Task: estimate the ML-r2SCAN+rVV10 result for a-Ca$_{30.9}$La$_{14.4}$Zn$_{6.2}$O$_{28.1}$N$_{20.4}$ (remark: a learned potential made the glass).
Answer: elastic modulus 64 GPa

Q: What does ML-r2SCAN give for Ge$_{2}$MgHf (Pmmn)?
A: The estimated energy gap is 0.00 eV.

Q: What does ML-r2SCAN+rVV10 give for Ta(110) bonded to MoSi-terminated W5Si3-structured Mo$_{5}$Si$_{3}$(110) (remark: this method failed a lab check)?
A: The separation work is 4.86 J m⁻².

Q: What does ML-G0W0 with spin-orbit coupling give for Al2Te2O (Pmmn)?
A: The estimated energy gap is 2.77 eV.

Q: What does ML-HSE06 give for the (010) surface of CaYSe2S2 (Ama2) (from the bulk band edges)?
A: The VBM depth below vacuum is 5.45 eV.

Q: What does ML-r2SCAN+rVV10 with HSE06 band edges give for cubic FeCo(110)/orthorhombic Rb$_{2}$P$_{3}$(111) (remark: this method failed a lab check)?
A: The barrier height Φ$_{Bn}$ is 0.82 eV.

Q: What does ML-r2SCAN+rVV10 with HSE06 band edges give for the orthorhombic CaB$_{2}$O$_{4}$(001)/hexagonal MoSe$_{2}$(0001) interface?
A: The barrier height for holes going from CaB$_{2}$O$_{4}$ to MoSe$_{2}$ is -2.05 eV.

Task: estimate the ML-r2SCAN result for the (10-1) surface of RaCdS2O8 (P21).
Answer: surface energy σ 0.40 J m⁻²

Task: estimate the ML-r2SCAN result for the interchange of one Al atom and one N atom in ordered Al$_{0.6}$Ga$_{0.4}$N (P31m) (charge: 0).
Answer: total energy change on exchanging the positions of two nearby atoms 12.83 eV

Q: What does ML-r2SCAN give for Y$_{3}$Mg$_{2}$TaSb$_{6}$ (Cmm2)?
A: The bulk modulus is 61 GPa.

Task: estimate the ML-HSE06 result for Sr$_{4}$LiGa$_{4}$Ag$_{3}$F$_{24}$ (P$\bar{1}$).
Answer: estimated energy gap 4.61 eV

Task: estimate the ML-r2SCAN+rVV10 result for Cs$_{2}$RbLaCl$_{6}$ (C2/m).
Answer: ΔE$_{f}$ -2.53 eV per atom

Task: estimate the ML-r2SCAN result for BaSr$_{2}$O$_{3}$ (P$\bar{3}$m1).
Answer: optical dielectric constant 3.63

Q: What does ML-HSE06 give for an Al dopant on a Mg site in MgZn$_{2}$S$_{3}$ (Imm2) (remark: further charges may be stable)?
A: The (1+/0) level relative to the valence band maximum is 3.66 eV.

Q: What does an ML model of a learned potential give for amorphous germanium-antimony-sulfur (16 at.% Ge, 14 at.% Sb and 70 at.% S)?
A: The density is 2.96 g/cm³.

Task: estimate the ML model of a learned potential result for amorphous Sr55Sb45 oxynitride with 37% N.
Answer: density 4.57 g/cm³

Task: estimate the ML-r2SCAN result for largely disordered IrLu on amorphous Al2O3 (remark: a learned potential made the glass; this method failed a lab check).
Answer: gate electrode EWF 3.54 eV

Task: estimate the ML-r2SCAN+rVV10 result for Ge$_{8}$RuTe$_{15}$ (R3).
Answer: ΔE$_{f}$ -0.02 eV per atom

Q: What does ML-r2SCAN with HSE06's shift give for a-Hf$_{19.6}$Sc$_{5.8}$Zr$_{5.8}$Ge$_{3.1}$O$_{65.7}$ (remark: a learned potential made the glass; this method failed a lab check)?
A: The estimated Tauc band gap is 5.32 eV.

Task: estimate the ML-r2SCANh result for MgGa$_{2}$Te$_{4}$ (Pa$\bar{3}$).
Answer: optical dielectric constant 7.92

Q: What does ML-r2SCAN give for K$_{2}$PtO$_{2}$ (Immm) (for T = 300 K)?
A: The isotopically pure lattice thermal conductivity is 9.6 W/m-K.

Q: What does ML-r2SCAN with HSE06 band edges give for a Pm dopant on a Mo site in SnMoO$_{5}$ (C2/m) (remark: further charges may be stable; 4f levels left out)?
A: The (1+/0) level relative to the valence band maximum is 1.12 eV.

Q: What does ML-RPBE give for the TiCr$_{2}$Ru$_{2}$As$_{4}$(1 3 1) surface (C2/m)?
A: The O adsorption energy (RPBE) is -0.30 eV.

Task: estimate the ML-HSE06 + spin-orbit coupling result for the Si$_{0.6875}$Ge$_{0.3125}$–GaAs heterointerface, pseudomorphic on GaAs(110) (remark: this method failed a lab check).
Answer: barrier height for electrons going from Si$_{0.6875}$Ge$_{0.3125}$ to GaAs 0.25 eV